Crystal, Space group, Theory, Hole density of states mass [m_e]
Li2NaVSe4, I-42m, ML-r2SCAN+rVV10, 1.97
Ca3Cr2Br8, C2/m, ML-r2SCAN+rVV10, 11.1
Ba3Lu3Ti3Ga7O24, Pc, ML-r²SCAN, 10.1
Na2BaSe2, I4/mmm, ML-r2SCAN+rVV10, 1.85
ordered Cs4.5K1.5UO6, R-3, ML-r2SCAN+rVV10, 7.3
NaTl2GeF8, P-1, ML-r²SCAN, 7.2
Cs2KTlFe2I12, P21, ML-r2SCAN+rVV10, 3.33
CsKRbCa2Cl7, C2/m, ML-r2SCAN+rVV10, 7.9
MgTlCl3, Pnma, ML-r2SCAN+rVV10, 2.57
C24H30I4O6P2, Cc, ML-r2SCAN+rVV10, 10.6
Rb2CaThS4, P2/m, ML-r2SCAN+rVV10, 2.16
ScCo3CuP2S8O3, P21, ML-r2SCAN+U, 4.6
RbHgAuSnTe4, C2, ML-r²SCAN, 1.08
K5Nb4Ga3O17, Pbcn, ML-r²SCAN, 10.0
TiOI, Pmmn, ML-r2SCAN+U+rVV10, 5.4
Er(SO3)F, P21/c, ML-r²SCAN, 7.5
Cs3BeGePbCl9, P1, ML-r2SCAN+rVV10, 1.67
In13H19N3O5, P21, ML-r2SCAN+rVV10, 3.25
C5H7N3O4, P-1, ML-r2SCAN+rVV10, 11.5
K2HfCl8, C2/m, ML-r2SCAN+rVV10, 6.6
LiIn(GeO3)2, R-3, ML-r²SCAN, 10.7
Fe(OH)Cl, P21/c, ML-r2SCAN+U, 19.4
RbZnSnCl5, C2/c, ML-r2SCAN+rVV10, 2.19
Rb2Pb3Cl8, C2/m, ML-r2SCAN+rVV10, 7.1
Si10H17Cl4N3V, P-1, ML-r2SCAN+rVV10, 11.7
NaLiPuCl6, P-31c, ML-r2SCAN+U+rVV10, 7.1
Ca3Ta7Ga4CoCu3O29, Pba2, ML-r2SCAN+U, 8.2
KPbLaCl6, P42nm, ML-r2SCAN+rVV10, 4.2
Tl3LiFeCl6, C2/c, ML-r2SCAN+U+rVV10, 9.9
VSF3, P-421m, ML-r2SCAN+rVV10, 8.4
Na2Ni2AlO6, C2/m, ML-r2SCAN+U, 5.4
ordered Cs2AcLaTe3.5Se0.5, P21/c, ML-r2SCAN+rVV10, 1.81